Estimates for ideal, clean interfaces

Calculations on Pm-3m TmMg(110) on Pnnm Zr2Se(110) with surrogate r2SCAN+rVV10 yield a work of separation (WoS) of 2.3 J/m². With surrogate r2SCAN+rVV10, we obtain for Pnnm CrB4(101) on P42/mnm MoO2(100) a work of separation (WoS) of 1.8 J/m². Calculations on TaC(001) (rock salt structure) with a Zn(0001) overlayer with surrogate r2SCAN+rVV10 (remark: this method has passed no lab check, and failed one on pairs that react) yield an interfacial cleavage energy of 1.4 J/m². Calculations on cubic MgO(100) deposited on cubic RbI(100) with surrogate r2SCAN+rVV10 yield a work of separation (WoS) of 0.3 J/m².